# Surrogate-model predictions for real and hypothetical materials

We ran ML-r2SCAN+rVV10 with HSE06 band edges on cubic Cu (111) deposited on tetragonal Ba2ZnN2 (001) (remark: this method failed a lab check) and found that its n-type Schottky barrier height is 0.98 eV. When the Cu (110)/monolayer WSSe (S side down) junction is calculated with ML-r2SCAN+rVV10, the ideal work of separation (unrelaxed) is 1.00 J/m2. We ran ML-r2SCAN on a learned potential's paths on Cd vacancy hopping in tetragonal Sn2CdBeP4 (space group I-4) (ion charge: 2, path: the easiest) and found that its activation energy for migration is 1.57 eV. We ran ML-HSE06 on amorphous As9Ge38S53 (remark: a learned potential made the glass) and found that its estimated energy gap excluding band tails is 2.34 eV. We ran ML-r2SCAN on RhGa on 3C-SiC(110) and found that its interfacial energy is 1.72 J/m2. When an orthorhombic TlF (100)/orthorhombic CdP2 (100) stack is calculated with ML-r2SCAN+rVV10 with HSE06 band edges, the valence band offset (TlF relative to CdP2) is -1.78 eV. We ran ML-r2SCAN on AuCu on CdS(000-1) and found that its interfacial energy is 0.71 J/m2. We ran ML-r2SCAN with HSE06's shift on amorphous B0.84Y0.16O1.5 (remark: a learned potential made the glass; this method failed a lab check) and found that its estimated Tauc-plot optical bandgap is 7.00 eV. We ran ML-r2SCAN+rVV10 on orthorhombic NbB (010) on top of cubic CdS (110) (remark: this method failed a lab check) and found that its work per unit area to separate the interface into two free surfaces is 2.55 J/m2. When cubic PrCd (110) on top of orthorhombic MoO3 (100) is calculated with ML-r2SCAN+rVV10 (remark: this method failed a lab check), the work per unit area to separate the interface into two free surfaces is 3.15 J/m2. We ran ML-r2SCAN+rVV10 on the hexagonal Rh3Sc (0001) surface (space group P6_3/mmc) and found that its E_vac − EF is 3.92 eV. When the rhombohedral MnZr2Te2P5 (0001) surface (space group R-3m) is calculated with ML-r2SCAN, the surface energy γ is 0.07 J/m2.